# Learned estimates of DFT results for materials that may not exist (not calculations)

Compound; Method; Unrelaxed work of separation W_sep [J/m²]
single-layer PdSe2 on a graphite electrode; ML-r²SCAN+rVV10; 0.33
single-layer MoSi2N4 on an Ir(100) electrode; ML-r²SCAN+rVV10; 0.54
monolayer Sb2Te3 on Ti(0001); ML-r²SCAN+rVV10; 4.03
single-layer BiOBr on a Cu3Au(111) electrode; ML-r²SCAN+rVV10; 0.41
single-layer PdSe2 on an IrTe2 electrode; ML-r²SCAN+rVV10; 0.33
single-layer arsenene on an Y(0001) electrode; ML-r²SCAN+rVV10; 4.03
single-layer Bi2Se3 on a Nb(100) electrode; ML-r²SCAN+rVV10; 5.60
single-layer WSSe (Se side down) on a Fe(100) electrode; ML-r²SCAN+rVV10; 0.92
single-layer SnSe on an IrO2(110) electrode; ML-r²SCAN+rVV10; 2.49
monolayer h-BN on AuIn2(111); ML-r²SCAN+rVV10; 0.28
single-layer ZrSe2 on a Tl(0001) electrode; ML-r²SCAN+rVV10; 0.62
single-layer MoSSe (S side down) on a HfSiS electrode; ML-r²SCAN+rVV10; 0.30
single-layer BiOCl on a Tl(0001) electrode; ML-r²SCAN+rVV10; 0.33
single-layer MoSi2N4 on a PdBi2 electrode; ML-r²SCAN+rVV10; 0.31
monolayer SnS on Zn(10-10); ML-r²SCAN+rVV10; 0.52
single-layer ZrNCl on a Ti(0001) electrode; ML-r²SCAN+rVV10; 1.57
single-layer SnO on a Sc(10-10) electrode; ML-r²SCAN+rVV10; 2.31
single-layer SnS on a HfN(100) electrode; ML-r²SCAN+rVV10; 1.93
single-layer GaSe on a NiSi2(111) electrode; ML-r²SCAN+rVV10; 0.32
monolayer SnSe on Sb(0001); ML-r²SCAN+rVV10; 0.37
monolayer PtSe2 on Nb2CS2; ML-r²SCAN+rVV10; 0.31
single-layer h-BN on a Sb(0001) electrode; ML-r²SCAN+rVV10; 0.23
single-layer SnS on a Ru(10-11) electrode; ML-r²SCAN+rVV10; 3.18
single-layer Bi2Te3 on a Pt3Sn(111) electrode; ML-r²SCAN+rVV10; 1.13
single-layer GaTe on a PdTe2 electrode; ML-r²SCAN+rVV10; 0.26
single-layer GaS on a Ta2Se electrode; ML-r²SCAN+rVV10; 0.28
single-layer ZrS3 on a HfTe2 electrode; ML-r²SCAN+rVV10; 0.26
monolayer MoS2 on NiAl(110); ML-r²SCAN+rVV10; 0.82
single-layer PdS2 on a Mg(10-10) electrode; ML-r²SCAN+rVV10; 1.87
single-layer MoSSe (Se side down) on an Ir(111) electrode; ML-r²SCAN+rVV10; 1.17
single-layer WSSe (Se side down) on a Hf(0001) electrode; ML-r²SCAN+rVV10; 1.66
single-layer PtTe2 on a 1T-TaSe2 electrode; ML-r²SCAN+rVV10; 0.31